Properties predicted by machine learning for possibly hypothetical materials (not first-principles results).

Compound	Space group	Case	Theory	Remark	Valence band maximum below the vacuum level [eV]
Gd2O12W3(211) slab	Ia-3d, no. 230	from the bulk band edges	ML-r²SCAN	-	8.54
F6KLiPb(0001) slab	P-31c, no. 163	from the bulk band edges	ML-HSE06	-	9.31
AgF5LiPd(001) slab	C2/c, no. 15	from the bulk band edges	ML-HSE06	-	7.81
S2TeTm2(130) slab	Immm, no. 71	from the bulk band edges	ML-HSE06	4f levels left out	5.83
FI3O7(100) slab	Cmmm, no. 65	from the bulk band edges	ML-r²SCAN	-	7.35
AgB2O4	I-42d	(101) surface, from the bulk band edges	ML-HSE06	-	7.78
O10PbRbScSe2Zn(100) slab	P-1, no. 2	from the bulk band edges	ML-r²SCAN	-	6.91
CsO12Se2V3(11-20) slab	P63, no. 173	from the bulk band edges	ML-r²SCAN	-	7.80
Pb2NbO2(ZrO3)2Cl	P21	(001) surface, from the bulk band edges	ML-HSE06	-	7.55
Cu2ZnSiSe2Sn2	C2	(100) surface, from the bulk band edges	ML-r²SCAN	-	4.53
Fr4H12Na8O3S9(010) slab	Cm, no. 8	from the bulk band edges	ML-HSE06	-	4.82
AlCl3O9(11-20) slab	P63, no. 173	from the bulk band edges	ML-r²SCAN	-	9.14